Estimates for ideal, clean interfaces

[ML-r²SCAN+rVV10] YB2(11-20) (P6/mmm) deposited on CoS2(100) (Pa-3): work of separation = 3.02 J/m²
[ML-r²SCAN+rVV10] Cs(110) (Im-3m) deposited on Th2N2Te(103) (I4/mmm) (remark: this method failed a lab check: work of separation): work of separation = 0.34 J/m²